Machine-learning estimates, not calculations

Compound  Method  Remark  Work of separation [J/m²]
P-3m1 Sb2Te(0001)/C2/m TaSb2(20-1) interface  surrogate r2SCAN+rVV10  -  0.49
Pb(001) on Zr-ended Zr2SnC(0001) (211 MAX structure)  surrogate r2SCAN+rVV10  this method has passed no lab check, and failed one on pairs that react  2.54
Cmc21 Cs2S3(010)/Fm-3m NaCl(100) interface  surrogate r2SCAN+rVV10  -  0.22
Pna21 BiInO3(100)/Pnma PrScO3(100) interface  surrogate r2SCAN+rVV10  -  2.53
Pm-3m Ba3SnO(100) on P21/m PbTi3O7(001)  surrogate r2SCAN+rVV10  this method failed a lab check: work of separation  2.08
Fm-3m Ag(100) on R-3m CuRhO2(10-14)  surrogate r2SCAN+rVV10  this method failed a lab check: work of separation  1.7
I4/mmm SrGa4(103)/Fm-3m Co(111) interface  surrogate r2SCAN+rVV10  -  2.72
VSi2(0001) (C40 structure) with an Ag(001) overlayer  surrogate r2SCAN+rVV10  this method has passed no lab check, and failed one on pairs that react  2.13
Immm V3B4(001)/Pm-3m YAg(111) interface  surrogate r2SCAN+rVV10  -  2.9
Pm-3n V3Sb(100)/Fm-3m Ni(110) interface  surrogate r2SCAN+rVV10  -  4.61
R-3m PtCoO2(0001) on R-3c TeO3(0001)  surrogate r2SCAN+rVV10  this method failed a lab check: work of separation  3.83
P-3m1 TiSe2(0001) on C2/m Nb6C5(11-1)  surrogate r2SCAN+rVV10  -  1.95
Pm-3m Cu3Au(100)/Pm-3m TmTl(100) interface  surrogate r2SCAN+rVV10  -  3.19
P4/mmm CuAu(110)/I4/m Ti4O5(101) interface  surrogate r2SCAN+rVV10  -  3.12
Pm-3m ScPt(111)/P4/mmm MnIr(110) interface  surrogate r2SCAN+rVV10  -  3.72
P63/mmc Sc2O2S(0001) on Pm-3m BaZrO3(100)  surrogate r2SCAN+rVV10  -  1.25